Learned estimates of DFT results (not simulated directly):

With ML-DFT (r2SCAN), we obtain for PtCu5Zn6 in Immm a largest sphere-integrated spin magnetic moment of 0.4 μB. Calculations on MnGaIO6 in P-31c with ML-DFT (r2SCAN) yield a largest sphere-integrated spin magnetic moment of 4.2 μB. With ML-DFT (r2SCAN), we obtain for Sr2MnZn3Ge4 in P-4m2 a largest sphere-integrated spin magnetic moment of 4.0 μB. With ML-DFT (r2SCAN), we obtain for ScHfNiPt in I222 a largest sphere-integrated spin magnetic moment of 0.3 μB. Calculations on Pa2V2Ga2Ru2C3 in P42/mmc with ML-DFT (r2SCAN) yield a largest sphere-integrated spin magnetic moment of 0.6 μB. With ML-DFT (r2SCAN), we obtain for Y5ZrIr6 in P321 a largest sphere-integrated spin magnetic moment of 0.3 μB. With ML-DFT (r2SCAN), we obtain for Mn2RuAu in C2/m a largest sphere-integrated spin magnetic moment of 3.9 μB. Calculations on PuCu4Au in F-43m with ML-DFT (r2SCAN) yield a largest sphere-integrated spin magnetic moment of 4.7 μB. Calculations on SnMoO4 in Cmmm with ML-DFT (r2SCAN) yield a largest sphere-integrated spin magnetic moment of 1.1 μB. Calculations on Zr6FeB in Pm-3 with ML-DFT (r2SCAN) yield a largest sphere-integrated spin magnetic moment of 2.5 μB. Calculations on UCu4Au in F-43m with ML-DFT (r2SCAN) yield a largest sphere-integrated spin magnetic moment of 2.2 μB. Calculations on MgCrSc2 in P4/mmm with ML-DFT (r2SCAN) yield a largest sphere-integrated spin magnetic moment of 3.4 μB.